Output of a DFT surrogate for real and hypothetical materials (not first-principles results)

ML-r²SCAN+rVV10 with HSE06 band edges predicts that monolayer MoS2/Hf(10-10) (remark: this method failed a lab check) has an electron barrier of 1.0 eV.
ML-r²SCAN gives a-Ni89N11 (remark: a learned potential made the glass) a density of 8.5 g/cm³.
ML-HSE06 + spin-orbit coupling gives Zn0.1875Cd0.8125Se/InAs0.1875P0.8125 on InP(001) (remark: this method failed a lab check) an electron barrier from the first layer into the second of 0.1 eV.
ML-r²SCAN predicts that a-Si8B8P45H39 (ρ = 2.795 g/cm³) (remark: a learned potential made the glass) has a static dielectric constant of 13.
ML-r²SCAN predicts that Ca3Ba on amorphous SiO2 (remark: a learned potential made the glass; this method failed a lab check) has an effective work function of 2.9 eV.
ML-r²SCAN+rVV10 gives cubic RbI(110) deposited on cubic Ge(111) (remark: this method failed a lab check) a work of separation of 0.5 J/m².
ML-r²SCAN+rVV10 predicts that a-(SrO)0.913(P2O5)0.043(Al2O3)0.033(Y2O3)0.011 (remark: a learned potential made the glass) has a density of 4.4 g/cm³.
ML-r²SCAN predicts that the crystalline Mn3Nb–HfO2 interface, with 4.5 interfacial O atoms per nm² (remark: a learned potential made the glass) has a unrelaxed work of separation of 3.1 J/m².
ML-r²SCAN gives Y4Mg12NiAg3Rh5 [Fm-3m] an energy of formation of -0.4 eV/atom.
ML-r²SCAN+rVV10 with HSE06 band edges predicts that P6322 Ni3N(0001) on P42/mnm ZnF2(100) (remark: this method failed a lab check) has an electron barrier of 1.9 eV.
ML-r²SCAN gives a (10-10)-oriented hexagonal TmCuSb surface [P63/mmc, #194] a surface energy of 1.2 J/m2.
ML-r²SCAN and r²SCAN+rVV10 gives monoclinic Sr14Ca7MnSb4Se28 [P21, #4] an electronic permittivity of 6.4.
ML-r²SCAN predicts that monoclinic BaTi5O11 [P21/c, #14] has a mean electron mass of 4 m_e.
ML-r²SCAN+rVV10 with HSE06 band edges predicts that I-42d CuAlSe2(110) on P21/m HfSe3(001) has a valence offset (film less substrate) of 0.0 eV.
ML-HSE06 + spin-orbit coupling gives Ge0.34375Si0.65625/Ge, pseudomorphic on Ge(001) (remark: this method failed a lab check) an electron barrier from the first layer into the second of 0.5 eV.
ML-r²SCAN+rVV10 with HSE06 band edges gives rhombohedral Al2O3(0001) with a cubic Co2FeAl(110) overlayer (remark: this method failed a lab check) an electron barrier of 4.6 eV.
ML-r²SCAN predicts that a (0001)-oriented rhombohedral Pt9Ba17Al surface [R3m, #160] has a surface energy of 0.3 J/m2.
ML-r²SCAN, quasi-harmonic to first order predicts that tetragonal Li6MgCl8 [P41, #76] has a mean linear thermal expansion at 300 K by r2SCAN of 34 10⁻⁶/K.
ML-r²SCAN gives Au2S3 [Fdd2] an electronic permittivity of 8.
ML-r²SCAN+rVV10 predicts that a single Sb ↔ Ti site swap in hexagonal Nd3TiSb5 [P63/mcm, #193] (charge: 0) has an energy to exchange two nearby atoms of 3.0 eV.
ML-PBE0 predicts that Mg4P6N12Se [P21] has an estimated band gap of 6.7 eV.
ML-r²SCAN+U predicts that Ti5Mn3FeNi2O20 [Pmc21] has a hole mass of 9 m_e.
ML-DD-RSH-CAM predicts that H at an interstitial site in rhombohedral ZnTiO3 [R-3, #148] (remark: further charges may be stable) has a transition level above valence band (0/-1) of 5.1 eV.
ML-r²SCAN predicts that orthorhombic SnP4O11 [Cmce, #64] has a mean electron mass of 1.5 m_e.